A fitted model's guesses for materials that may not exist (not simulated directly)

We ran an ML model of the study of adsorption in HSE06+D4 (starting from r2SCAN+rVV10's structures) on a (110)-oriented Ca1 P2 Si1 surface [I-42d] and found that its hydrogen adsorption energy E_ads at the HSE06-D4 level is 0.0 eV.
When Re on Mo's site in CsNaMoO4 [F-43m] is calculated with ML-DD-RSH-CAM (remark: further charges may be stable), the (+1/0) CTL above the VBM is 5.9 eV.
When Ag4 Ca1 Sr2 Zn7 [C2/m] is calculated with ML-DFT-r2SCAN, the ΔHf is -0.2 eV per atom.
We ran ML-GW (G0W0@HSE06) on ordered Si0.75Sn0.25Te0.75S0.25 [P-1] and found that its estimated VBM–CBM gap is 1.7 eV.
When ScAl3 on SiGe(110) is calculated with ML-DFT-r2SCAN, the γ_int is 0.8 J/m2.
When O24 Pt1 Ti11 [Cm] is calculated with ML-DFT-HSE06, the ε∞ is 5.6.
When K2LaZr5O11N [P21/m] is calculated with an ML model of a calculation of effective masses (r2SCAN on HSE06's structure, without spin-orbit coupling), the average effective mass of holes is 8 m0.
We ran ML-DFT-HSE06 on Al1 O8 P1 Sr4 [P2_1/c] and found that its ε∞ is 3.0.